Machine-learning estimates for known or invented materials

* monoclinic Y2Ag2US6 (C2/m, #12), Ni(i) center, at the defect's most favorable μ limit: ML-r²SCAN with HSE06 band edges (remark: further charges may be stable) formation energy with Fermi level in mid gap 1.09 eV
* tetragonal HgIn2S4 (I-42m, #121), evaluated at temperature T = 300 K: ML-r²SCAN+rVV10 isotopically pure lattice thermal conductivity 2.16 W/(m K)
* monoclinic Rb2HfSb10S18 (C2/m, #12): ML-r2SCAN shear modulus 11.9 GPa
* triclinic GeN2F4 (P-1, #2): ML-HSE06 electronic permittivity 1.92